Neural-network predictions for possibly hypothetical materials (not calculations)

* Mg12Cu4NiRh9Au6 in R-3m: ML-HSE06 hybrid DFT predicted VBM–CBM gap 0.0 eV
* trigonal Rb3LuSb2O6 in P-3m1, no. 164: ML-HSE06 hybrid DFT predicted VBM–CBM gap 3.8 eV
* rhombohedral BaSrZnCrF11 in R3, no. 146: ML-HSE06 hybrid DFT predicted VBM–CBM gap 2.5 eV
* triclinic Ag3ScTi4Pd2Ni3Ge5 in P1, no. 1: ML-HSE06 hybrid DFT predicted VBM–CBM gap 0.6 eV
* orthorhombic TlITe in Pnma, no. 62: ML-HSE06 hybrid DFT predicted VBM–CBM gap 1.5 eV
* RuLiSi in Fdd2: ML-G0W0 with spin-orbit coupling predicted VBM–CBM gap 0.5 eV
* rhombohedral Cs2Pb(SeO3)2 in R-3m, no. 166: ML-HSE06 hybrid DFT predicted VBM–CBM gap 4.5 eV
* hexagonal magnesium zinc sulfide Mg3Zn4S7 in P6_3, no. 173: ML-HSE06 hybrid DFT predicted VBM–CBM gap 3.8 eV
* rhombohedral BiTi6S13Cl in R3, no. 146: ML-HSE06 hybrid DFT predicted VBM–CBM gap 1.2 eV
* cubic sodium zinc bromide Na6ZnBr8 in Fm-3m, no. 225: ML-HSE06 hybrid DFT predicted VBM–CBM gap 4.7 eV
* Re6Sn2Ge9Te9 in Im-3m: ML-G0W0 with spin-orbit coupling predicted VBM–CBM gap 0.7 eV
* monoclinic cesium scandium sulfide CsSc3S5 in P2_1/m, no. 11: ML-HSE06 hybrid DFT predicted VBM–CBM gap 2.4 eV